Estimated by a model fitted to DFT

According to estimated r2SCAN+rVV10, Rb2Se (110) (Fm-3m) covered by MgAs4 (101) (P4_12_12) has a work of separation (WoS) of 0.81 J/m^2. According to estimated r2SCAN+rVV10, NdAlO3 (11-20) (R-3c) covered by Bi2Ir2O7 (110) (Fd-3m) (remark: this method failed a lab check: work of separation) has a work of separation (WoS) of 1.84 J/m^2. According to estimated r2SCAN+rVV10, TiSi2 (001) (Fddd) covered by TiSe2 (0001) (P-3m1) has a work of separation (WoS) of 1 J/m^2. According to estimated r2SCAN+rVV10, RuSb2 (010) (Pnnm) covered by ZnSiN2 (100) (Pna2_1) has a work of separation (WoS) of 1.46 J/m^2.